{"formula": "Ca6ZrS8", "sg": "Fm-3m", "xc": "ML-DFT (r2SCAN)", "ε_elec from r2SCAN": 4.8}
{"formula": "AlCrGa₂S₆ (aluminum chromium gallium sulfide)", "sg": "R3, no. 146", "xc": "ML-DFT (r2SCAN)", "ε_elec from r2SCAN": 8.0}
{"formula": "AgCdAlSe₃ (silver cadmium aluminum selenide)", "sg": "C222₁, no. 20", "xc": "ML-DFT (r2SCAN)", "ε_elec from r2SCAN": 6.3}
{"formula": "SrTeO3", "sg": "Pm-3m", "xc": "ML-DFT (r2SCAN)", "electronic contribution to the dielectric constant": 5.4}
{"formula": "Li₂Na₂Si₃Ge₃S₇O₇", "sg": "P-1, no. 2", "xc": "ML-hybrid DFT (HSE06)", "electronic contribution to the dielectric constant": 3.2}
{"formula": "LiZnTaO₄ (lithium zinc tantalum oxide)", "sg": "Imma, no. 74", "xc": "ML-r2SCAN and HSE06", "electronic contribution to the dielectric constant": 3.8}
{"formula": "RaSeO₃", "sg": "P2₁/m, no. 11", "xc": "ML-HSE06, on the structure from r2SCAN+U", "electronic contribution to the dielectric constant": 3.1}
{"formula": "Sr₇Er₆Al₂O₁₉ (strontium erbium aluminum oxide)", "sg": "P6₃/mmc, no. 194", "xc": "ML-hybrid DFT (HSE06)", "electronic contribution to the dielectric constant": 3.2}
{"formula": "MgNiHgO₃ (magnesium nickel mercury oxide)", "sg": "Pmmn, no. 59", "xc": "ML-DFT (r2SCAN)", "electronic contribution to the dielectric constant": 5.8}
{"formula": "CdBeGe₂As₄", "sg": "I-4, no. 82", "xc": "ML-DFT (r2SCAN)", "electronic contribution to the dielectric constant": 13}
{"formula": "TiGeO4", "sg": "I41md", "xc": "ML-DFT (r2SCAN)", "electronic contribution to the dielectric constant": 5.5}
{"formula": "V₇Nb₇AlAsO₃₂", "sg": "P1, no. 1", "xc": "ML-hybrid DFT (HSE06)", "electronic contribution to the dielectric constant": 5.5}
{"formula": "NiNb₂Ca₂SrO₉", "sg": "P2₁/c, no. 14", "xc": "ML-r2SCAN+U and HSE06", "electronic contribution to the dielectric constant": 4.4}
{"formula": "Mn₃NO₄F₃", "sg": "P1, no. 1", "xc": "ML-hybrid DFT (HSE06)", "electronic contribution to the dielectric constant": 3.0}
{"formula": "platinum monosulfide", "sg": "I4₁/amd, no. 141", "xc": "ML-DFT (r2SCAN)", "electronic contribution to the dielectric constant": 13}
{"formula": "K₂MgCl₄ (potassium magnesium chloride)", "sg": "Pm, no. 6", "xc": "ML-DFT (r2SCAN)", "ε_elec from r2SCAN": 2.4}
{"formula": "Be₄MgSe₂O₃", "sg": "Imm2, no. 44", "xc": "ML-DFT (r2SCAN)", "ε_elec from r2SCAN": 4.1}
{"formula": "La₄Bi₂Se₉ (lanthanum bismuth selenide)", "sg": "Pnma, no. 62", "xc": "ML-r2SCAN and r2SCAN+rVV10", "electronic contribution to the dielectric constant": 11}
{"formula": "ordered Hf₀.₅Zr₀.₅S₃", "sg": "Pm, no. 6", "xc": "ML-DFT (r2SCAN)", "ε_elec from r2SCAN": 7.0}
{"formula": "tellurium disulfide", "sg": "R-3m, no. 166", "xc": "ML-HSE06+D3", "electronic contribution to the dielectric constant": 14}
{"formula": "Sr₂CaWO₆ (strontium calcium tungsten oxide)", "sg": "Fm-3m, no. 225", "xc": "ML-DFT (r2SCAN)", "electronic contribution to the dielectric constant": 4.0}
{"formula": "BaCaHg₄O₄ (barium calcium mercury oxide)", "sg": "Pna2₁, no. 33", "xc": "ML-hybrid DFT (HSE06)", "electronic contribution to the dielectric constant": 5.3}
{"formula": "BaSnGe (barium tin germanide)", "sg": "Pnma, no. 62", "xc": "ML-DFT (r2SCAN)", "electronic contribution to the dielectric constant": 15}
{"formula": "Rb₂GeSi₃O₉", "sg": "P6₃/m, no. 176", "xc": "ML-DFT (r2SCAN)", "electronic contribution to the dielectric constant": 2.7}